non-crystalline Si<sub>0.87</sub>Ca<sub>0.13</sub>O<sub>x</sub>N<sub>y</sub> (N/(N+O) = 0.36) by ML-r²SCAN+rVV10 (remark: a learned potential made the glass) => ΔE<sub>form</sub> -2.26 eV atom⁻¹
1L WSe<sub>2</sub> supported on VS<sub>2</sub> by ML-r²SCAN+rVV10 with HSE06 band edges (remark: this method failed a lab check) => electron injection barrier 1.75 eV
monoclinic Nd<sub>4</sub>Cu<sub>2</sub>Te<sub>7</sub> (C2/m) by ML-r2SCAN (remark: without LO-TO splitting) => top zone-centre optical mode 169 cm⁻¹
orthorhombic KTlCu<sub>2</sub>Cl<sub>4</sub> (Amm2) by ML-r²SCAN+rVV10 => CBM effective mass 0.70 m₀
rhombohedral KLaSn<sub>3</sub>Se<sub>5</sub> (R3m) by ML-r²SCAN and PBEsol+U => low-frequency dielectric constant 57.3
tetragonal Sr<sub>2</sub>Ca<sub>2</sub>SiBiN<sub>3</sub> (P4nc), V<sub>N</sub> by ML-HSE06 (remark: further charges may be stable) => (0/+) CTL above the VBM 0.84 eV
tetragonal Ba<sub>2</sub>CoNi<sub>3</sub>Ag<sub>3</sub>F<sub>15</sub> (I4/m) by ML-r²SCAN+U => hole effective mass 13.7 m₀
non-crystalline Ge<sub>16</sub>Sb<sub>31</sub>Te<sub>53</sub> by ML-r²SCAN+rVV10 (remark: a learned potential made the glass) => mass density 5.77 g/cm³
hexagonal MgZrIr<sub>2</sub> (P6<sub>3</sub>/mmc), (0001) facet by ML-r2SCAN => work function Φ 3.48 eV
Hf7In2GaAu (R3m) by ML-r2SCAN => ħω_p 2.58 eV
Ir with Ni in solid solution (700 K) by ML-r2SCAN => free energy of grain boundary segregation -0.22 eV
tetragonal Zr<sub>5</sub>Co<sub>4</sub>Zn (P4/mmm) by ML-r2SCAN => ħω_p 3.05 eV